{"formula": "Rb3Bi", "sg": "Fm-3m", "case": "(111) surface", "xc": "ML-DFT (r2SCAN)", "ionization potential [eV]": 1.92}
{"formula": "Cd₂ZnTe₃", "sg": "Imm2", "case": "(010) face", "xc": "ML-DFT (r2SCAN)", "ionization potential [eV]": 5.50}
{"formula": "Ba₂SiTe₄", "sg": "P2₁/m", "case": "(012) face", "xc": "ML-r2SCAN+rVV10", "ionization potential [eV]": 4.33}
{"formula": "W₃Mg₃Sr₄Ba₂O₁₈", "sg": "P1", "case": "(10-1) face", "xc": "ML-DFT (r2SCAN)", "ionization potential [eV]": 5.03}
{"formula": "PbV2O6", "sg": "Pbcn", "case": "(110) surface", "xc": "ML-r2SCAN+U+rVV10", "ionization potential [eV]": 7.14}
{"formula": "Ga₅As₃S₃", "sg": "Cm", "case": "(010) face", "xc": "ML-DFT (r2SCAN)", "ionization potential [eV]": 5.84}
{"formula": "SiGe₃Se₄O₄", "sg": "F-43m", "case": "(311) face", "xc": "ML-DFT (r2SCAN)", "ionization potential [eV]": 6.02}
{"formula": "SnGeS2", "sg": "Cmcm", "case": "(130) surface", "xc": "ML-r2SCAN+rVV10", "ionization potential [eV]": 4.87}
{"formula": "HgMoO3", "sg": "P-1", "case": "(01-2) surface", "xc": "ML-DFT (r2SCAN)", "ionization potential [eV]": 6.62}
{"formula": "Ni₃Na₂Cl₈", "sg": "C2/m", "case": "(100) face", "xc": "ML-r2SCAN+rVV10", "ionization potential [eV]": 6.10}
{"formula": "CoFe2Se2Te", "sg": "Pmmn", "case": "(001) surface", "xc": "ML-DFT (r2SCAN)", "ionization potential [eV]": 5.03}
{"formula": "W₅Mo₂Cr₃Y₃O₂₆", "sg": "Pm", "case": "(001) face", "xc": "ML-r2SCAN+U", "ionization potential [eV]": 4.97}
{"formula": "Cs2Tl5Sn2Au9S21", "sg": "Cc", "case": "(13-3) surface", "xc": "ML-r2SCAN+rVV10", "ionization potential [eV]": 5.12}
{"formula": "nickel dioxide (NiO₂)", "sg": "Pnnm", "case": "(012) face", "xc": "ML-r2SCAN+U", "ionization potential [eV]": 7.05}
{"formula": "Ni₃As₂O₈", "sg": "P4₃32", "case": "(110) face", "xc": "ML-DFT (r2SCAN)", "ionization potential [eV]": 6.74}
{"formula": "Tl₂LiB₃F₁₂", "sg": "R-3m", "case": "(10-17) face", "xc": "ML-DFT (r2SCAN)", "ionization potential [eV]": 8.49}